Properties predicted by machine learning for materials that may not exist (not calculations)

Q: What does ML-r²SCAN give for ordered Ba0.5Ca0.5Al2O4 (P-31m)?
A: The energy difference between the first and second conduction bands is 1.38 eV.

Q: What does ML-r²SCAN give for ordered ZrHfSb0.5As0.5 (I4mm)?
A: The spectral reflectance R(λ) at 450 nm is 44.8 %.

Task: estimate the ML-r²SCAN result for Sr2Pd6ZnSn (C2/m).
Answer: ε″ (interband, 1.25 eV) 19.2

Task: estimate the ML-r²SCAN result for Hf2BeSi (P21/m).
Answer: bulk-to-shear modulus ratio 1.32